| formula | symmetry | functional | E_coh [eV per atom] |
|---|---|---|---|
| Ca1 Pd6 Te2 | I4mm, no. 107 | ML-r2SCAN meta-GGA | 3.9 |
| Ca3Sn2P2 | P21/m | ML-r2SCAN meta-GGA | 3.8 |
| Al6 Cd4 Fe4 Mn1 S20 | I-42m, no. 121 | ML-r2SCAN meta-GGA | 4.0 |
| Ca5CrGaCu8 | P-4m2 | ML-r2SCAN meta-GGA | 3.3 |
| Ca12 Fe6 Sr1 | Im-3, no. 204 | ML-r2SCAN meta-GGA | 2.7 |
| Al2 As1 Sr6 | P-1, no. 2 | ML-r2SCAN meta-GGA | 2.7 |
| Nb2 O12 Sr7 | R32, no. 155 | ML-r2SCAN meta-GGA | 6.0 |
| Al6 Ca1 Co9 Ir3 Mn6 | P-4m2, no. 115 | ML-r2SCAN meta-GGA | 4.7 |
| Na1 O8 S2 Tl1 | C2/m, no. 12 | ML-r2SCAN meta-GGA | 4.1 |
| Cu3 La3 Pt1 | Imm2, no. 44 | ML-r2SCAN meta-GGA | 4.6 |
| Au1 Ga2 Zn9 Zr4 | I4/mmm, no. 139 | ML-r2SCAN meta-GGA | 3.2 |
| Cu1 O3 Ru1 | P2/m, no. 10 | ML-r2SCAN meta-GGA | 4.7 |
| Ti5Os3C | P4mm | ML-r2SCAN meta-GGA | 6.8 |
| KBa3Ir2NbO12 | R3m | ML-r2SCAN meta-GGA | 5.4 |
| Pd1 S1 Se3 Y2 | Fd-3m, no. 227 | ML-r2SCAN meta-GGA | 4.9 |
| As4 Gd2 O9 | P-1, no. 2 | ML-r2SCAN meta-GGA | 5.2 |